Machine-learning estimates, not calculations

Compound	Symmetry	Case	Method	Binding energy (positive if they attract) (Fe_Al(-1) + Ti_Al(0) → Fe_Al–Ti_Al(-1)) [eV]
wurtzite AlN	P63mc	Fe_Al-Ti_Al pair	ML-predicted HSE06	0.35